Source of all values: a machine-learned model estimating the named method's output, not calculations or measurements. Some random noise has been added.

For Cuᵢ–Moᵢ in Ge, the binding energy E_b (neutral pair from neutral constituents, positive means attraction) expected from ML-estimated HSE is about 0.83 eV.
If you need the pairing energy (energy released on pairing) for neutral pair from neutral constituents for F on Ge's site next to S on Ge's site in diamond-cubic Ge (Fd-3m), ML-estimated HSE gives 1.6 eV.
[ML-estimated HSE] The E_bind for neutral defects (isolated defects minus complex) for the complex formed by a substitutional sulfur dopant and a substitutional sulfur dopant in diamond-cubic Ge is 2.2 eV.
If ML-estimated HSE is used for one zirconium atom in an interstitial position held at a vacant site bordered by three Mg in substitutional positions in diamond cubic Si (Fd-3m, cubic), the resulting interstitial trapping energy (energy before capture minus energy after, neutral charge states throughout) is 2.1 eV.
Evaluating the interstitial trapping energy (energy before capture minus energy after, neutral charge states throughout) for the vanadium interstitial held at a cluster of three Ge substituted next to a vacancy in diamond cubic silicon (Fd$\bar{3}$m, no. 227) with ML-estimated HSE gives 3.3 eV.
Checked the ML-estimated HSE binding energy of the complex (positive if bound) for neutral defects for Al on Si's site next to Pt on Ge's site in zinc-blende SiGe (F-43m, an ordered alloy) and got 0.26 eV.
When N on Ge's site next to interstitial Mn in zinc-blende SiGe (F-43m, an ordered alloy) is treated with ML-estimated HSE, the binding energy (positive if they attract) (between neutral defects) is about 1.7 eV.
